A fitted model's guesses for real and hypothetical materials:

When Ba3SrCaCd3S8 in R-3m is calculated with ML-r2SCAN and r2SCAN+rVV10, the static dielectric constant ε_0 is 12.

We ran ML-r2SCAN on a learned potential's paths on Co vacancy (V_Co) diffusion in B₆Co₂₁Ga₂ in Fm3̄m, #225 (path: the easiest) and found that its migration barrier is 1.5 eV.

We ran ML-r2SCAN on Cd3Ga on amorphous Al2O3 (remark: a learned potential made the glass) and found that its unrelaxed W_ad is 0.5 J/m2.

We ran ML-r2SCAN+rVV10 with HSE06 band edges on an AlB2-type YSi₂(101̄1)/PtP₂(110) Schottky contact (remark: this method failed a lab check) and found that its Schottky barrier to the conduction band is 1.0 eV.

When F₇Mn₂Tl₃ in I4/mmm, #139 is calculated with ML-r2SCAN, the valence-band hole effective mass is 17 m_e.

When NiPt₂Ti₃ in Cmmm, #65 is calculated with ML-r2SCAN, the intraband plasma frequency is 4.7 eV.

When the junction between In₀.₅₆₂₅Al₀.₄₃₇₅As₀.₃₁₂₅Sb₀.₆₈₇₅ and Ga₀.₉₃₇₅Al₀.₀₆₂₅Sb (substrate: GaSb(110)) is calculated with ML-HSE06 + SOC (remark: this method failed a lab check), the valence band offset of In₀.₅₆₂₅Al₀.₄₃₇₅As₀.₃₁₂₅Sb₀.₆₈₇₅ with respect to Al₀.₀₆₂₅Ga₀.₉₃₇₅Sb is -0.2 eV.

We ran an ML model of a dielectric-dependent hybrid + SOC on the junction between Pb₀.₅Sr₀.₅SnO₃ and CaSnO₃ (substrate: Ba₀.₅Pb₀.₅Sn₀.₅Ti₀.₅O₃(001)) (remark: this method failed a lab check) and found that its conduction band offset of CaSnO₃ with respect to Sr₀.₅Pb₀.₅SnO₃ is 0.1 eV.

When Nb2VFe2Co4S18 in C2/m is calculated with ML-r2SCAN+rVV10, the intraband plasma frequency is 1.2 eV.

When Ca₄GaMg₃ in P4/mmm, #123 is calculated with ML-r2SCAN, the intraband plasma frequency is 4.9 eV.

When the AlTaO₄(001)/TlSbTe₂(0001) interface is calculated with ML-r2SCAN+rVV10 with HSE06 band edges, the valence band offset of AlTaO₄ with respect to TlSbTe₂ is -4.8 eV.

We ran ML-r2SCAN+rVV10 on Ca₄MgN₂P₂Zn in C2/m, #12 and found that its enthalpy of formation is -1.1 eV/atom.

When monolayer GaTe on ZrC(100) is calculated with ML-r2SCAN+rVV10 with HSE06 band edges (remark: this method failed a lab check), the Schottky barrier to the conduction band is 0.5 eV.

We ran ML-r2SCAN on Cu₃Mn₂O₄S₄Sr₄ in C222, #21 and found that its enthalpy of formation is -1.9 eV/atom.

We ran ML-r2SCAN on CdKLiSe₂ in P3m1, #156 and found that its valence-band hole effective mass is 1.0 m_e.

We ran ML-HSE06 + SOC on the junction between CdTe₀.₁₈₇₅Se₀.₈₁₂₅ and ZnTe (substrate: ZnTe(001)) (remark: this method failed a lab check) and found that its conduction band offset of ZnTe with respect to CdSe₀.₈₁₂₅Te₀.₁₈₇₅ is 1.3 eV.

We ran ML-r2SCAN on a neutral vacancy on the Si sublattice in Co₄Si₃ in P2₁/m, #11 (μ_Si at the Si-rich limit) and found that its energy of formation is 2.1 eV.

When amorphous Ga8As9Sb67Te16 is calculated with ML-HSE06 (remark: a learned potential made the glass), the estimated band gap excluding tail states is 1.2 eV.

When TiN(001) on SnO2(100) (rutile structure) is calculated with ML-r2SCAN+rVV10 (remark: this method failed a lab check), the ideal work of separation is 1.9 J/m2.

We ran ML-r2SCAN with HSE06 band edges on the ScGa/ZnO(0001̄) metal-semiconductor junction (remark: this method failed a lab check) and found that its Schottky barrier to the conduction band is -0.2 eV.

When Ga₀.₇₈In₀.₁₈Zn₀.₀₄Ox glass is calculated with ML-r2SCAN (remark: a learned potential made the glass), the static relative permittivity is 12.

When the (111̄) facet of Cl₅CsI₂ in P1̄, #2 is calculated with ML-r2SCAN+rVV10, the ionization potential (IP) is 6.6 eV.

We ran ML-RPBE on the (112̄1) facet of BaPbRh in P6̄2m, #189 and found that its DFT-RPBE adsorption energy E_ads of S is -1.8 eV.

We ran ML-r2SCAN+rVV10 on NaPaPtS₃ in P4̄2m, #111 and found that its B_0 is 63 GPa.

We ran an ML model of a dielectric-dependent hybrid + SOC on AgNbO3/KTaO3 on LaGa0.75Sc0.25O3(001) (remark: this method failed a lab check) and found that its conduction band offset of KTaO₃ with respect to AgNbO₃ is 0.7 eV.

We ran ML-r2SCAN on Mn dissolved in Co (hcp) at 600 K and found that its free energy of grain boundary segregation is -0.2 eV.

When CoO₆Sc₃ in P2, #3 is calculated with ML-r2SCAN, the rigidity modulus is 86 GPa.

We ran ML-HSE06 on interstitial Ca in Ca₅Nb₄O₁₅ in P3̄m1, #164 (remark: further charges may be stable) and found that its donor level (+/0) above E_v is 4.2 eV.

We ran ML-r2SCAN with HSE06 band edges on La at the Ca position in Ca₃OSn in Pm3̄m, #221 (remark: further charges may be stable) and found that its donor level (+/0) above E_v is 0.3 eV.

When Au₃Cl₆Er₄I₅K₁₂Rh₃ in I4/mmm, #139 is calculated with ML-HSE06 (remark: 4f levels left out), the estimated VBM–CBM gap is 0.0 eV.

We ran ML-r2SCAN on AsKMgO₄ in Pna2₁, #33 and found that its average lattice thermal conductivity κ_L at room temperature without isotope scattering (Boltzmann transport equation, r2SCAN) is 1.0 W/(m K).

When the (001) surface of Cr3Ni3Pd in P4/mmm is calculated with ML-r2SCAN, the surface energy γ is 1.9 J/m2.